Calculated results with some random noise added

| Compound | Space group | System | Theory | Migration energy (E_m) for three-dimensional transport [eV] |
|---|---|---|---|---|
| LaAlO₃ (lanthanum aluminate) | R-3c, rhombohedral | F hopping between interstitial positions, rhombohedral, singly negative | approximate r²SCAN | 0.69 |